Estimates, from a fitted model

compound | ML-estimated average volume per atom [Å³]
Al2 C1 Cl2 = 17.54
Br3 Cl4 H9 Ir3 O4 = 15.70
Te7H3AuOF2 = 21.2
F14 K5 Sb3 = 17.24
Rb0.6Na0.4F = 18.20
TeP5H11Br4O6 = 16.50
C1 Hf2 O2 = 12.33
H3 O9 Te2 Y1 = 11.26
Br1 Na2 O2 Sm1 = 18.07
Cd2 Ni1 = 18.07
Nb1 O6 Ti1 Tm1 = 11.76
As1 C1 F3 Na1 S2 = 18.53
GaY5S8 (F-43m) = 22.3
Gd3Pd0.7Ni0.3 = 28.0
Ge2 Mn1 S4 = 20.8
YMgIn0.1Ga0.9 = 22.8
Br2 Cl2 H3 Ir1 N2 O10 = 15.53
P2H22C4S5O23N4 = 9.86
Ge2 Os1 Sm2 = 21.4
Ca1 Li1 O4 V1 = 12.78
Cs1 Sb3 Se5 = 30.9
La11Fe3N18 = 15.03
C4 K2 O8 Sr1 = 13.58
Ba2 Br1 K1 S4 Sn1 = 29.7